Task: estimate the ML-r2SCAN+U shifted to the HSE06 gap result for SrVO3 [P4/mbm].
Answer: n_⊥c (λ = 589 nm) 2.70

Task: estimate the ML-r2SCAN+rVV10 shifted to the HSE06 gap result for Y₃O₃TeCl [R-3c, no. 167].
Answer: n_⊥c (λ = 589 nm) 2.44

Q: What does ML-r2SCAN shifted to the HSE06 gap give for CaZn2As2 [I4/mmm]?
A: The n_⊥c (λ = 589 nm) is 4.06.

Task: estimate the ML-r2SCAN+rVV10 shifted to the HSE06 gap result for K₂TaBr₂Cl₄ [I4/mmm, no. 139].
Answer: n_⊥c (λ = 589 nm) 1.79

Task: estimate the ML-r2SCAN+rVV10 shifted to the HSE06 gap result for BaSr2As2 [P-3m1].
Answer: n_⊥c (λ = 589 nm) 3.07

Task: estimate the ML-r2SCAN+rVV10 shifted to the HSE06 gap result for Ba4RaCaBi4 [P-3m1].
Answer: n_⊥c (λ = 589 nm) 3.71

Q: What does ML-r2SCAN shifted to the HSE06 gap give for SrZn₂F₆ [P4₂/mnm, no. 136]?
A: The n_⊥c (λ = 589 nm) is 1.46.

Q: What does ML-r2SCAN shifted to the HSE06 gap give for CaSiO₃ [R-3c, no. 167]?
A: The n_⊥c (λ = 589 nm) is 1.82.

Task: estimate the ML-r2SCAN shifted to the HSE06 gap result for Bi2ZnO4 [P4/ncc].
Answer: n_⊥c (λ = 589 nm) 2.29

Task: estimate the ML-r2SCAN+U shifted to the HSE06 gap result for TbFe3(AlO3)4 [R32].
Answer: n_⊥c (λ = 589 nm) 2.05

Q: What does ML-r2SCAN shifted to the HSE06 gap give for CsNpTlInF12 [R-3m]?
A: The n_⊥c (λ = 589 nm) is 1.54.

Q: What does ML-r2SCAN+U shifted to the HSE06 gap give for MnHfSiO6 [P42nm]?
A: The n_⊥c (λ = 589 nm) is 2.32.

Q: What does ML-r2SCAN+rVV10 shifted to the HSE06 gap give for Ba8ZrTiAs8 [P-6m2]?
A: The n_⊥c (λ = 589 nm) is 3.46.

Q: What does ML-r2SCAN+rVV10 shifted to the HSE06 gap give for ZrRuAt₆ [P-31m, no. 162]?
A: The n_⊥c (λ = 589 nm) is 3.25.

Task: estimate the ML-r2SCAN shifted to the HSE06 gap+SOC result for Ga₃(TeO₆)(BO₃) [P6₃, no. 173].
Answer: n_⊥c (λ = 589 nm) 1.88

Task: estimate the ML-r2SCAN+rVV10 shifted to the HSE06 gap result for SrGaSnH [P3m1, no. 156].
Answer: n_⊥c (λ = 589 nm) 5.14